# Estimates from a network trained on simulations for known or invented materials (not first-principles results)

We ran ML-DFT-r2SCAN on a neutral Sc vacancy in ScHf6S (C2/c) (Sc-rich) and found that its formation energy E_f is 2.72 eV.
We ran ML-DFT-r2SCAN on a neutral Ti monovacancy in Mg₂TiGa (Fm3̄m, No. 225) (Ti-rich) and found that its formation energy E_f is 0.54 eV.
We ran ML-r2SCAN+rVV10 on a neutral O monovacancy in Pb₂SO₅ (C2/c, No. 15) (O-rich) and found that its formation energy E_f is 2.79 eV.
When a neutral Pd monovacancy in Ti₇Mn₄Ga₆Pd (C2/m, No. 12) (Pd-rich) is calculated with ML-DFT-r2SCAN, the formation energy E_f is 2.17 eV.